# Properties predicted by machine learning for real and hypothetical materials

YCuZnAl2 (I4mm); ML-r2SCAN meta-GGA; heat of formation: -0.46 eV per atom
ScPdCrO5 (P3m1); ML-r2SCAN meta-GGA; predicted band gap: 0.15 eV
amorphous SiO2–HfO2 dielectric stack whose neodymium oxide interlayer contains 3.6×10¹⁴ cations per square centimetre; ML-r2SCAN meta-GGA (remark: a learned potential made the glass; this method failed a lab check; the HfO2 is largely crystalline); ΔVth: -0.574 V
aluminum containing dissolved rhenium at 700 kelvin; ML-r2SCAN meta-GGA; intergranular segregation free energy: -0.29 eV
Ta2O4(CO3) (P2_1/c); ML-r2SCAN+rVV10; shear elastic modulus: 57 GPa
La14AlSn (P4/mmm); ML-r2SCAN meta-GGA; heat of formation: -0.16 eV per atom
FeLa4Ni (Cmmm); ML-r2SCAN meta-GGA; heat of formation: 0.02 eV per atom
W (Pm-3n), dilute Y solute; ML-r2SCAN meta-GGA; heat of solution ΔH_sol from the pure element: 2.91 eV